Estimated by a model fitted to DFT

| Crystal | Space group | Case | Theory | Remark | Result |
|---|---|---|---|---|---|
| BN | F-43m | Ge interstitial in charge state 0, zinc-blende | ML-predicted HSE06 | - | activation energy for migration 1.9 eV |
| zinc-blende ZnTe | - | interstitial Li beside a P atom occupying a Zn site | ML-estimated HSE06 | shallow levels aren't counted | +2/0 level, VBM-referenced 0.79 eV |
| 4H-SiC | P63mc | Ti_Si-Cu_i complex | surrogate HSE06 | - | complex binding energy with E_F at mid-gap 0.6 eV |
| wurtzite ZnO | - | nitrogen on the oxygen site beside a F_O substitution | surrogate HSE06 | - | fixed-charge binding energy (q = +1) 0.09 eV |
| ZnSe | - | Ge(Zn) diffusing via V(Zn) [0], zinc-blende | ML-r2SCAN | - | kinetic barrier to long-range diffusion 1.79 eV |
| SiGe | F-43m | Ni migration by the interstitial mechanism, ordered zinc-blende, charge 0 | ML-estimated r2SCAN | - | hopping barrier for long-range diffusion 0.57 eV |
| HfSiO4 | I41/amd | I migration by the interstitial mechanism, zircon-type, charge -1 | ML-HSE06 | - | rate-limiting migration barrier 0.3 eV |
| diamond cubic Si | - | B on Si's site next to Ga on Si's site | estimated HSE06 | shallow levels aren't counted | transition level above valence band (-1/-2) 0.44 eV |